# Surrogate-model predictions for real and hypothetical materials (not simulated directly)

## MgBe12C5N2 (I-4m2), interstitial H
an ML model of the study of a defect (r2SCAN+rVV10, against HSE06's band edges) results
remark: further charges may be stable
energy of formation of the defect with the Fermi energy at the gap centre, in the growth limit that favours it: 2.56 eV

## Y2NiN (Cmcm)
ML-r²SCAN results
unscreened plasma frequency: 3.29 eV

## BaMg3TiN4 (Cm, no. 8), C_N defect, in the growth that favours it most
ML-r2SCAN with HSE06 band edges results
remark: further charges may be stable
defect formation energy at mid-gap: 1.70 eV

## Ta2O5 (C2/m, no. 12), temperature: 300
ML-r²SCAN results
isotopically pure average lattice thermal conductivity at room temperature (r2SCAN, BTE): 10.7 W/(m K)

## Zn3Al (P4/mmm), (210) surface
ML-r²SCAN results
electron work function: 4.23 eV

## Zr2ReRh (Fm-3m)
ML-r²SCAN results
formation energy: -0.60 eV per atom

## P63/mmc Cr2AlC(0001) on P63/mmc LaSeF(10-10)
ML-r2SCAN+rVV10 results
remark: this method failed a lab check
work of separation per unit area: 1.33 J m⁻²

## Ba3CaO4 (Cmmm)
ML-r²SCAN results
optical permittivity ε_opt: 3.95

## ZnGa4P4S (R3m, no. 160), Va_S defect
ML-r2SCAN with HSE06 band edges results
remark: further charges may be stable
(0/-) level relative to the valence band maximum: 1.67 eV

## Hf44AgB90 (Cmmm, no. 65), (151) facet
ML-r²SCAN results
surface energy: 2.94 J m⁻²

## K2In(CrO4)2·2H2O (P-1, no. 2)
ML-r2SCAN+U results
formation energy: -1.68 eV per atom

## MgFeV4O12 (C2, no. 5), Va_Fe⁰ defect, Fe-rich
ML-r2SCAN+U results
defect formation enthalpy ΔHf: 3.53 eV

## LaInO3/SrZrO3 interface, (001) orientation, at the in-plane lattice constant of KTa0.5Nb0.5O3
an ML model of a dielectric-dependent hybrid + spin-orbit coupling results
remark: this method failed a lab check
conduction band offset Ec(SrZrO3) − Ec(LaInO3): 0.26 eV

## Cd3Bi2 (P-3m1, no. 164), Bi–Cd exchange defect, charge: 0
ML-r2SCAN+rVV10 results
E_f (close antisite pair): 0.84 eV

## AgTaBr6 (F-43m)
ML-r2SCAN+rVV10 results
hole effective mass mh*: 1.88 mₑ

## Ba6Y6Mg5ScCd5Cu (P-1)
ML-r²SCAN results
unscreened plasma frequency: 1.66 eV

## PbPtI6 (C2/c)
ML-HSE results
estimated band gap: 1.65 eV

## HgNdGaSe2S2 (C2)
ML-GW (G0W0@r2SCAN) results
remark: 4f levels left out
estimated band gap: 2.45 eV

## Pd2SnAs (P21/c, no. 14)
ML-r²SCAN results
bulk elastic modulus: 115 GPa

## InGaAs (In content 6.25%)/InGaAs (In content 62.5%) interface, (001) orientation, at the in-plane lattice constant of InP
ML-HSE06 + spin-orbit coupling results
remark: this method failed a lab check
valence band offset Ev(In0.0625Ga0.9375As) − Ev(In0.625Ga0.375As): 0.12 eV

## TaAlRuZn (F-43m, no. 216)
ML-r²SCAN results
formation energy: -0.34 eV per atom

## amorphous Sn65Mg26In9 oxide
ML-r2SCAN with HSE06's shift results
remark: a learned potential made the glass; this method failed a lab check
estimated Tauc gap: 2.54 eV

## TaO (P-62m, no. 189), (21-30) facet
ML-r²SCAN results
surface energy: 1.74 J m⁻²

## PrCaCo4 (P-6m2), (20-21) surface
ML-r²SCAN results
surface energy: 1.18 J m⁻²